{"compound": "Mg3VS4", "space_group": "Pm-3m", "system": "point defect Ba_S, in the growth that favours it most", "method": "ML-r2SCAN+rVV10 with HSE06 band edges", "remark": "further charges may be stable", "defect formation energy at the valence band maximum (q = -1) [eV]": 8.16}
{"compound": "Ti6OTe", "space_group": "R-3", "method": "ML-r²SCAN", "Im ε_inter at ħω = 0.75 eV": 43.2}
{"compound": "Rb3PaSn2S6", "space_group": "C2/m", "method": "ML-r2SCAN+SOC", "energy separation of the spin-split conduction bands [meV]": 0.0}
{"compound": "CsK2Sn2Br7", "space_group": "Imm2", "method": "ML-r2SCAN+rVV10", "volume [Å³/atom]": 37.2}
{"compound": "LiIn5Se8", "space_group": "F-43m", "method": "ML-r2SCAN shifted to the HSE06 gap", "ideal solar cell efficiency for a 0.5 μm thick absorber with direct absorption only [%]": 18.6}
{"compound": "Pu3Ti2Cr2CoRh3", "space_group": "I4mm", "method": "ML-r²SCAN", "R at λ = 633 nm [%]": 56.9}
{"compound": "CaBiTaO5", "space_group": "P2_1", "method": "ML-r2SCANh, of the electrons alone, at long wavelengths", "optical anisotropy Δn": 0.070}
{"compound": "BaSn3S4", "space_group": "Pm", "method": "ML-HSE", "optical anisotropy Δn": 0.309}
{"compound": "BaY2Si3O10", "space_group": "P2_1/m", "system": "point defect Ac_Y, in the growth that favours it most", "method": "ML-r2SCAN with HSE06 band edges", "remark": "further charges may be stable", "defect formation energy at the valence band maximum (q = -1) [eV]": 7.06}
{"compound": "Sn0.0625Ge0.9375/Si heterojunction on a (001) InP substrate", "method": "ML-HSE06+SOC", "predicted band gap Eg of the second layer [eV]": 0.406}
{"compound": "Ca5ScSnAuS8", "space_group": "P1", "method": "ML-r2SCAN+rVV10", "modulus of elasticity [GPa]": 84}
{"compound": "Ca6Mg7H26", "space_group": "Immm", "system": "at 300 K", "method": "ML-r²SCAN", "phononic thermal diffusivity [mm²/s]": 2.45}
{"compound": "CeLu6TiWO14", "space_group": "P-1", "method": "ML-r2SCAN shifted to the HSE06 gap", "threshold energy for direct absorption of 1 per micrometer [eV]": 1.88}
{"compound": "C22H16N2O14", "space_group": "P-1", "system": "neutral point defect V_H, H-rich", "method": "ML-r²SCAN", "variation of the total magnetic moment [μB]": 1.01}
{"compound": "BaCuCrTe3", "space_group": "P2_1/m", "method": "ML-r2SCAN+rVV10 and r2SCAN", "frequency ω of the strongest infrared-active mode [1/cm]": 179}
{"compound": "Ba3TiAlCrSiO10", "space_group": "C2/c", "method": "ML-r2SCAN+U", "energy of the next same-spin conduction band above the lowest conduction band [eV]": 0.02}